## Ca2Au3Zn4Al (space group P-4m2)
ML-r2SCAN results
bare plasma frequency ωpl: 5.60 eV

## orthorhombic Co2AlIn2 (space group Cmmm), (111) surface
ML-r2SCAN results
workfunction: 4.37 eV